the interface of KTaO3 with PbSnO3, strained to LaGaO3 (001) was studied in an ML model of a dielectric-dependent hybrid+SOC (remark: this method failed a lab check), where its hole barrier from the first layer into the second equals -0.8 eV.
Within an ML model of a dielectric-dependent hybrid+SOC, the interface of Bi0.5La0.5ScO3 with La0.5Y0.5Al0.25Sc0.75O3, strained to SrTiO3 (001) (remark: this method failed a lab check) is found to have a hole barrier from the first layer into the second of 1.0 eV.
Within an ML model of a dielectric-dependent hybrid+SOC, the interface of β-Ga1.5Al0.5O3 with β-Ga0.75Al1.25O3, strained to β-In0.25Ga1.75O3 (001) (remark: this method failed a lab check) is found to have a hole barrier from the first layer into the second of 0.2 eV.
the interface of β-Ga1.5In0.5O3 with β-Al1.25In0.25Ga0.5O3, strained to β-Al0.75In0.5Ga0.75O3 (−201) was studied in an ML model of a dielectric-dependent hybrid+SOC (remark: this method failed a lab check), where its hole barrier from the first layer into the second equals 0.4 eV.
Within an ML model of a dielectric-dependent hybrid+SOC, the interface of AgTaO3 with Ba0.5Ca0.5Zr0.25Hf0.75O3, strained to PbSnO3 (001) (remark: this method failed a lab check) is found to have a hole barrier from the first layer into the second of 1.0 eV.
the interface of PbSn0.25Hf0.75O3 with BiYO3, strained to La0.5Bi0.5LuO3 (001) was studied in an ML model of a dielectric-dependent hybrid+SOC (remark: this method failed a lab check), where its hole barrier from the first layer into the second equals -0.4 eV.
the interface of PbSnO3 with Y0.5Bi0.5Sc0.25In0.75O3, strained to BaSnO3 (001) was studied in an ML model of a dielectric-dependent hybrid+SOC (remark: this method failed a lab check), where its hole barrier from the first layer into the second equals -0.2 eV.
Within an ML model of a dielectric-dependent hybrid+SOC, the interface of PbTiO3 with LaIn0.5Ga0.5O3, strained to CaHfO3 (001) (remark: this method failed a lab check) is found to have a hole barrier from the first layer into the second of 1.2 eV.
Within an ML model of a dielectric-dependent hybrid+SOC, La0.5Bi0.5InO3/KNbO3 on PbSnO3(001) (remark: this method failed a lab check) is found to have a hole barrier from the first layer into the second of 0.4 eV.
the interface of BiSc0.5Al0.5O3 with AgNbO3, strained to BiAl0.5Sc0.5O3 (001) was studied in an ML model of a dielectric-dependent hybrid+SOC (remark: this method failed a lab check), where its hole barrier from the first layer into the second equals -0.1 eV.
YLuO3/Ba0.5Ca0.5GeO3 on PbZr0.75Ti0.25O3(001) was studied in an ML model of a dielectric-dependent hybrid+SOC (remark: this method failed a lab check), where its hole barrier from the first layer into the second equals 0.3 eV.
the interface of β-Ga1.75Al0.25O3 with β-Al1.25In0.25Ga0.5O3, strained to β-In0.25Ga1.75O3 (010) was studied in an ML model of a dielectric-dependent hybrid+SOC (remark: this method failed a lab check), where its hole barrier from the first layer into the second equals 0.2 eV.
Within an ML model of a dielectric-dependent hybrid+SOC, the interface of SrSn0.5Hf0.5O3 with BiSc0.75Al0.25O3, strained to KTaO3 (001) (remark: this method failed a lab check) is found to have a hole barrier from the first layer into the second of -1.6 eV.
Within an ML model of a dielectric-dependent hybrid+SOC, the interface of β-In0.5Al1.5O3 with β-Ga0.75Al1.25O3, strained to β-In2O3 (−201) (remark: this method failed a lab check) is found to have a hole barrier from the first layer into the second of 0.0 eV.
Within an ML model of a dielectric-dependent hybrid+SOC, the interface of LaGaO3 with Sr0.5Pb0.5Zr0.25Sn0.75O3, strained to SrTiO3 (001) (remark: this method failed a lab check) is found to have a hole barrier from the first layer into the second of -0.7 eV.
the interface of PbSnO3 with Sr0.5Pb0.5Hf0.75Sn0.25O3, strained to BaZr0.75Sn0.25O3 (001) was studied in an ML model of a dielectric-dependent hybrid+SOC (remark: this method failed a lab check), where its hole barrier from the first layer into the second equals -0.1 eV.
the interface of SrSn0.75Zr0.25O3 with CaHfO3, strained to PbHfO3 (001) was studied in an ML model of a dielectric-dependent hybrid+SOC (remark: this method failed a lab check), where its hole barrier from the first layer into the second equals -0.2 eV.
β-Al1.25In0.25Ga0.5O3/β-Al0.5Ga1.5O3 on β-Al0.25In0.25Ga1.5O3(010) was studied in an ML model of a dielectric-dependent hybrid+SOC (remark: this method failed a lab check), where its hole barrier from the first layer into the second equals -0.2 eV.
the interface of β-Ga0.5Al1.5O3 with β-In0.5Al1.5O3, strained to β-Al1.25In0.25Ga0.5O3 (−201) was studied in an ML model of a dielectric-dependent hybrid+SOC (remark: this method failed a lab check), where its hole barrier from the first layer into the second equals -0.4 eV.
the interface of Sr0.5Ba0.5HfO3 with LaLu0.75Sc0.25O3, strained to PbZr0.75Ti0.25O3 (001) was studied in an ML model of a dielectric-dependent hybrid+SOC (remark: this method failed a lab check), where its hole barrier from the first layer into the second equals -0.8 eV.
Within an ML model of a dielectric-dependent hybrid+SOC, AgNbO3/Ba0.5Ca0.5HfO3 on NdScO3(001) (remark: this method failed a lab check) is found to have a hole barrier from the first layer into the second of 1.2 eV.
the interface of β-Ga1.5In0.5O3 with β-AlGa0.5In0.5O3, strained to β-Al0.25Ga1.75O3 (−201) was studied in an ML model of a dielectric-dependent hybrid+SOC (remark: this method failed a lab check), where its hole barrier from the first layer into the second equals 0.1 eV.
Within an ML model of a dielectric-dependent hybrid+SOC, AgNbO3/KTa0.5Nb0.5O3 on KTaSe3(001) (remark: this method failed a lab check) is found to have a hole barrier from the first layer into the second of 0.8 eV.
Within an ML model of a dielectric-dependent hybrid+SOC, the interface of BaTi0.5Hf0.5O3 with KNbO3, strained to Sr0.5Ca0.5HfO3 (001) (remark: this method failed a lab check) is found to have a hole barrier from the first layer into the second of -0.3 eV.
Within an ML model of a dielectric-dependent hybrid+SOC, the interface of CaSnO3 with YLuO3, strained to SrTiO3 (001) (remark: this method failed a lab check) is found to have a hole barrier from the first layer into the second of -1.4 eV.
Within an ML model of a dielectric-dependent hybrid+SOC, the interface of SrTi0.5Sn0.5O3 with PbGe0.5Ti0.5O3, strained to La0.5Y0.5Ga0.25Sc0.75O3 (001) (remark: this method failed a lab check) is found to have a hole barrier from the first layer into the second of -1.3 eV.
the interface of SrSnO3 with LaYO3, strained to BaSn0.5Ge0.5O3 (001) was studied in an ML model of a dielectric-dependent hybrid+SOC (remark: this method failed a lab check), where its hole barrier from the first layer into the second equals -0.7 eV.
the interface of KNb0.5Ta0.5O3 with BaTiO3, strained to KTaO3 (001) was studied in an ML model of a dielectric-dependent hybrid+SOC (remark: this method failed a lab check), where its hole barrier from the first layer into the second equals -0.3 eV.
Within an ML model of a dielectric-dependent hybrid+SOC, the interface of PbTiO3 with AgTaO3, strained to KSbO3 (001) (remark: this method failed a lab check) is found to have a hole barrier from the first layer into the second of 0.6 eV.
the interface of LaLu0.25Al0.75O3 with Sr0.5Pb0.5Zr0.25Sn0.75O3, strained to LSAT (001) was studied in an ML model of a dielectric-dependent hybrid+SOC (remark: this method failed a lab check), where its hole barrier from the first layer into the second equals -0.4 eV.
the interface of KTaO3 with BiSc0.75Ga0.25O3, strained to KTaO3 (001) was studied in an ML model of a dielectric-dependent hybrid+SOC (remark: this method failed a lab check), where its hole barrier from the first layer into the second equals -0.9 eV.
Within an ML model of a dielectric-dependent hybrid+SOC, the interface of CaSn0.25Zr0.75O3 with KTaO3, strained to SrTiO3 (001) (remark: this method failed a lab check) is found to have a hole barrier from the first layer into the second of -0.2 eV.